ML-r2SCAN+rVV10 predicts that Ba6IrZn [#12] has an ε2^inter(0.5 eV) of 43.9.
ML-r²SCAN predicts that Bi2Pd4PtRu2Si [#8] has an ε2^inter(0.5 eV) of 73.